Properties predicted by machine learning for known or invented materials.

formula, symmetry, case, functional, remark, result
PdLaAsO6, P-31c, -, ML-r²SCAN, -, G-modulus 62 GPa
Ir2NiO5, C2/m, -, ML-r2SCAN+U+rVV10, -, enthalpy of formation -0.88 eV atom⁻¹
Hf, P63/mmc, dilute Ge impurity, ML-r²SCAN, -, E_sol relative to the pure solute element -0.63 eV
TaZr3C3, Cmcm, -, ML-r²SCAN, -, resistivity ρ at 300 K 35.1 uOhm cm
Ca4SrP8, C2/m, missing phosphorus atom, ML-HSE06, further charges may be stable, (−1/0) CTL above the VBM 1.91 eV
hexagonal C(0001)/Rb2O(100) contact, -, -, ML-r2SCAN+rVV10 with HSE06 band edges, this method failed a lab check, Schottky barrier Φ_n 2.05 eV
PrHF10Y2, P21/m, -, ML-r²SCAN, -, m_h* 8.0 m0
Pmn21 Ag3PS4(010) on R-3m KNdTe2(0001), -, -, ML-r2SCAN+rVV10 with HSE06 band edges, 4f levels left out, hole barrier from Ag3PS4 into KNdTe2 -2.41 eV
Hg2Zn3Al2MnTe9, P-1, -, ML-r²SCAN, -, estimated bandgap energy 1.35 eV
amorphous Se58Sb18W17Ga7, -, -, ML-r2SCAN+rVV10, a learned potential made the glass, mass density (ρ) 6.02 g/cm³
SrTe2O5, Pbcn, -, ML-r²SCAN, -, α_V/3 at 300 K 11.5 ppm/°C
B2Al, Pnma, "paired Al-on-B and B-on-Al antisites, charge: 0", ML-r²SCAN, -, swap energy ΔE_swap for two nearby atoms 3.20 eV
Fe5Ni2Li5O12, C2, -, ML-r2SCAN+U, -, G-modulus 88 GPa
CdCs2AsPO7, Pna21, for T = 300 K, ML-r²SCAN, -, isotopically pure κ_ph 0.57 W/mK
RbReO4, R3, -, ML-PBE0, -, ε_inf 2.25
In3BiPd2 (10-11) surface, R-3, -, ML-r²SCAN, -, r2SCAN-calculated hydrogen adsorption energy ΔE_H 0.15 eV